{"formula": "AlSi3/amorphous ZrO2 interface, with 2 interfacial O atoms per nm²", "xc": "ML-r2SCAN", "remark": "a learned potential made the glass", "unrelaxed W_sep [J/m2]": 3.08}
{"formula": "SrPd6In6", "sg": "Immm", "case": "(103) surface", "xc": "ML-r2SCAN", "electron work function [eV]": 3.79}
{"formula": "K16Hg7CaCl8Br24(100)", "sg": "Cm, No. 8", "xc": "ML-r2SCAN", "surface energy σ [J/m2]": 0.12}
{"formula": "hafnium", "sg": "P6_3/mmc, No. 194", "case": "dilute Pd impurity", "xc": "ML-r2SCAN", "solution energy relative to the elemental solute [eV]": -0.31}
{"formula": "a-As0.2Sb0.3Se0.5", "xc": "ML-r2SCAN", "remark": "a learned potential made the glass", "static dielectric constant": 22.4}
{"formula": "LaIn0.75Al0.25O3/Ag0.5K0.5TaO3, (001) orientation, at the in-plane lattice constant of K0.5Ag0.5NbO3", "xc": "an ML model of a dielectric-dependent hybrid + SOC", "remark": "this method failed a lab check", "conduction band discontinuity ΔE_c (positive if higher in K0.5Ag0.5TaO3) [eV]": -1.83}
{"formula": "Li2MgPdO4", "sg": "I-4m2, No. 119", "case": "neutral oxygen vacancy (V_O), O-rich", "xc": "ML-r2SCAN", "E_f [eV]": 2.14}
{"formula": "amorphous SiO2/HfO2 interface modified by a layer of cerium oxide", "xc": "ML-r2SCAN", "remark": "a learned potential made the glass; this method failed a lab check; the HfO2 is largely crystalline", "ΔV_T [V]": -0.486}
{"formula": "Bi in Ag at 550 K", "xc": "ML-r2SCAN", "ΔG_seg at grain boundaries [eV]": -0.33}
{"formula": "YHf2Re6(001)", "sg": "Cmcm, No. 63", "xc": "an ML model of the study of adsorption in HSE06+D4 (starting from r²SCAN's structures)", "CO adsorption energy (HSE06+D4) [eV]": -3.22}
{"formula": "GdZr10CdBi2Sb", "sg": "P1", "case": "(100) surface", "xc": "an ML model of the study of adsorption in HSE06+D4 (starting from r²SCAN's structures)", "E_ads(S) from HSE06+D4 [eV]": -3.88}
{"formula": "monolayer PdS2 on Os(0001)", "xc": "ML-r²SCAN+rVV10 with HSE06 band edges", "remark": "this method failed a lab check", "n-SBH [eV]": 0.80}